ML-r²SCAN gives ordered Ti₀.₃₇₅Zr₀.₆₂₅N [R-3m] an electrical resistivity at 300 K of 22.0 μΩ·cm.
ML-r²SCAN gives DyGa8Si2Rh4 [P63/mmc] an electrical resistivity at 300 K of 39.3 μΩ·cm.
ML-PBEsol + SOC predicts that TaFe [Cmmm] has an electrical resistivity at 300 K of 25.2 μΩ·cm.
ML-PBEsol predicts that La₅YGe₄ [I-4] has an electrical resistivity at 300 K of 242 μΩ·cm.